Crystal, Functional, Remark, Dielectric constant κ (static)
amorphous Ta85O15 oxynitride with 70% N, ML-r²SCAN, a learned potential made the glass, 26.6
amorphous Si29Te16Se55 (at.%), ML-r²SCAN, a learned potential made the glass, 6.92
amorphous Hf57Fe43 oxide, ML-r²SCAN, a learned potential made the glass, 18.3
"amorphous La2O3–Ga2O3–SiO2 (60.5 mol% La2O3, 14.9 mol% Ga2O3, 24.6 mol% SiO2)", ML-r²SCAN, a learned potential made the glass, 20.6
amorphous Sn80Al16Si4 oxide, ML-r²SCAN, a learned potential made the glass, 13.5
"amorphous Ta38Al9H53 (at.%, density 2.044 g/cm³)", ML-r²SCAN, a learned potential made the glass, 15.5
amorphous Ba25As40Se35 (at.%), ML-r²SCAN, a learned potential made the glass, 15.9
amorphous Al13Se87 (at.%), ML-r²SCAN, a learned potential made the glass, 8.8
amorphous Ge37Si10Sb12Te41 (at.%), ML-r²SCAN, a learned potential made the glass, 25.4
"amorphous SiO2–ZnO (96 mol% SiO2, 4 mol% ZnO)", ML-r²SCAN, a learned potential made the glass, 3.93
amorphous Al0.61Zr0.39O0.34N0.91, ML-r²SCAN, a learned potential made the glass, 17.8
amorphous Ti46Nb31Ta23 oxide, ML-r²SCAN, a learned potential made the glass, 25.4
"amorphous HfO2–B2O3–MgO (71.7 mol% HfO2, 15.6 mol% B2O3, 12.7 mol% MgO)", ML-r²SCAN, a learned potential made the glass, 14.3
"amorphous Sr24B10C27N39 (at.%, density 2.261 g/cm³)", ML-r²SCAN, a learned potential made the glass, 10.9
amorphous Hf77Al12Ba11 oxynitride with 32% N, ML-r²SCAN, a learned potential made the glass, 19.4
amorphous Ge43Te6Se51 (at.%), ML-r²SCAN, a learned potential made the glass, 16.4